Machine-learning estimates, not calculations

compound, system, method, binding energy E_b for Fermi energy at the conduction band edge (positive if bound) [eV]
w-AlN, substitutional Se impurity at the N site adjacent to a substitutional Mo impurity at the Al site, estimated HSE, 2.12